- Sr4NiO6 in R-3c, #167: ML-r²SCAN+U (remark: without LO-TO splitting) highest zone-center phonon frequency 533 cm⁻¹
- copper barium tin sulfide (BaCu2SnS4) in P3121, #152: ML-DFT (r2SCAN) (remark: without LO-TO splitting) highest zone-center phonon frequency 354 cm⁻¹
- La3O4I in P4/mmm: ML-DFT (r2SCAN) (remark: without LO-TO splitting) highest zone-center phonon frequency 512 cm⁻¹
- NiV2O7 in P21, #4: ML-r²SCAN+U (remark: without LO-TO splitting) highest zone-center phonon frequency 1051 cm⁻¹
- Tb2LaAlO6 in P21/c: ML-hybrid DFT (HSE06) (remark: without LO-TO splitting) highest zone-center phonon frequency 685 cm⁻¹
- Re2Ge3 in P-4c2, #116: ML-DFT (r2SCAN) (remark: without LO-TO splitting) highest zone-center phonon frequency 318 cm⁻¹
- Ag2NiF4 in Pbam, #55: ML-DFT (r2SCAN) (remark: without LO-TO splitting) highest zone-center phonon frequency 438 cm⁻¹
- BaSrGe2P4 in Pc, #7: ML-DFT (r2SCAN) (remark: without LO-TO splitting) highest zone-center phonon frequency 398 cm⁻¹
- GaTi4SbO12 in Immm: ML-DFT (r2SCAN) (remark: without LO-TO splitting) highest zone-center phonon frequency 824 cm⁻¹
- barium acetylide (BaC2) in P21/c, #14: ML-DFT (r2SCAN) (remark: without LO-TO splitting) highest zone-center phonon frequency 1983 cm⁻¹
- K2Rb3Ti15Fe5O40 in P1, #1: ML-r²SCAN+U (remark: without LO-TO splitting) highest zone-center phonon frequency 893 cm⁻¹
- NaLi3Al4Se4S4 in P213, #198: ML-DFT (r2SCAN) (remark: without LO-TO splitting) highest zone-center phonon frequency 499 cm⁻¹
- BOSb in P1, #1: ML-r²SCAN+rVV10 (remark: without LO-TO splitting) highest zone-center phonon frequency 1353 cm⁻¹
- FrNpTl2SnF10 in R-3, #148: ML-PBEsol+U (remark: without LO-TO splitting) highest zone-center phonon frequency 476 cm⁻¹
- NiAl2O4 in C2: ML-DFT (r2SCAN) (remark: without LO-TO splitting) highest zone-center phonon frequency 766 cm⁻¹
- Te2Se5 in P21, #4: ML-DFT (r2SCAN) (remark: without LO-TO splitting) highest zone-center phonon frequency 246 cm⁻¹
- Na3Au5S4 in Ccc2, #37: ML-DFT (r2SCAN) (remark: without LO-TO splitting) highest zone-center phonon frequency 354 cm⁻¹
- Hf2Co3NiRh6 in Pm-3m, #221: ML-DFT (r2SCAN) (remark: without LO-TO splitting) highest zone-center phonon frequency 240 cm⁻¹
- V4Co5Sb5 in Fdd2, #43: ML-DFT (r2SCAN) (remark: without LO-TO splitting) highest zone-center phonon frequency 316 cm⁻¹
- Zr3TiBi2 in Immm: ML-DFT (r2SCAN) (remark: without LO-TO splitting) highest zone-center phonon frequency 235 cm⁻¹
- BaCa6Mg2As6 in P1, #1: ML-r²SCAN+rVV10 (remark: without LO-TO splitting) highest zone-center phonon frequency 291 cm⁻¹
- SiSn2 in Cmcm, #63: ML-r²SCAN+rVV10 (remark: without LO-TO splitting) highest zone-center phonon frequency 346 cm⁻¹
- TlAgZn2As2S6 in I222, #23: ML-DFT (r2SCAN) (remark: without LO-TO splitting) highest zone-center phonon frequency 381 cm⁻¹
- Ba2AgReO6 in Fm-3m: ML-DFT (r2SCAN) (remark: without LO-TO splitting) highest zone-center phonon frequency 814 cm⁻¹
- Li2Ge2N8·2H2O in P-1, #2: ML-r²SCAN+rVV10 (remark: without LO-TO splitting) highest zone-center phonon frequency 3775 cm⁻¹
- Ti2VSbN in Cmcm: ML-DFT (r2SCAN) (remark: without LO-TO splitting) highest zone-center phonon frequency 601 cm⁻¹
- sodium orthothioborate (Na3BS3) in P21/m, #11: ML-DFT (r2SCAN) (remark: without LO-TO splitting) highest zone-center phonon frequency 858 cm⁻¹
- Pb2TiSnO6 in Cc, #9: ML-DFT (r2SCAN) (remark: without LO-TO splitting) highest zone-center phonon frequency 771 cm⁻¹
- Nb2Pd6BrCl5O8 in I-4m2: ML-PBE0 (remark: without LO-TO splitting) highest zone-center phonon frequency 821 cm⁻¹
- Ge2Bi2S5 in P-3m1: ML-r²SCAN+rVV10 (remark: without LO-TO splitting) highest zone-center phonon frequency 281 cm⁻¹
- strontium monogermanide (SrGe) in P212121, #19: ML-r²SCANh (remark: without LO-TO splitting) highest zone-center phonon frequency 201 cm⁻¹
- Li2Hf3O6(O2) in Pmmn, #59: ML-r²SCAN0 (remark: without LO-TO splitting) highest zone-center phonon frequency 977 cm⁻¹